Estimated by a model fitted to DFT

| compound | space group | system | functional | remark | result |
|---|---|---|---|---|---|
| monoclinic HfO2 | - | nearest-neighbour pair of the Ni_Hf substitutional defect and one Zr atom in place of a host Hf atom | estimated HSE06 | shallow levels aren't counted | -2/-3 level below the conduction band minimum 0.54 eV |
| wurtzite GaN | P63mc | Ge-on-Ga substitution in the first coordination shell of a single Ga interstitial | ML-estimated HSE06 | - | binding energy at E_F = the valence band's top -1.53 eV |
| ZrO2 | - | +1 state of Co atom at an interstitial site, monoclinic | estimated r2SCAN | - | diffusion barrier 2.93 eV |
| zinc-blende GaAs | - | complex of Ti substituting for Ga and an extra, interstitial Li atom | ML-estimated HSE06 | - | pair binding energy at total charge +2 -0.29 eV |
| alpha-Al2O3 | R-3c | Ta at an Al site next to a Te_O substitution | ML-estimated HSE06 | - | binding energy (positive if they attract) (Fermi level at mid-gap) 0.69 eV |
| silicon | - | Pt occupying one Si site with interstitial Si as its nearest neighbour | ML-estimated HSE06 | shallow levels aren't counted | position of the +2/+1 level above the VBM 0.23 eV |
| 3C-SiC | F-43m | N-on-C substitution with the As_Si substitutional defect as its nearest neighbour | surrogate HSE06 | - | equilibrium binding energy at the valence band's top -1.01 eV |
| zinc-blende GaP | - | complex of lanthanum in place of one gallium atom and the gallium vacancy | ML-HSE06 | - | binding energy (positive if they attract) (La_Ga(0) + v_Ga(0) → La_Ga–v_Ga(0)) 0.83 eV |
| wurtzite AlN | P63mc | As on N's site next to Ba on Al's site | surrogate HSE06 | - | defect-pair binding energy for As_N(+2) + Ba_Al(+1) → As_N–Ba_Al(+3) 2.35 eV |
| BN | F-43m | one Sr atom in place of a host B atom with Sr occupying one B site as its nearest neighbour | surrogate HSE06 | - | fixed-charge binding energy (q = +2) 1.72 eV |